# Learned estimates of DFT results for known or invented materials (not calculations)

Q: What does ML-DFT (r2SCAN) give for Ti₂AlN deposited on InAs(001)?
A: The interface energy is -0.53 J/m².

Q: What does ML-DFT (r2SCAN) give for an YMo gate on a-HfO₂ (remark: a learned potential made the glass)?
A: The unrelaxed work of separation is 3.34 J/m².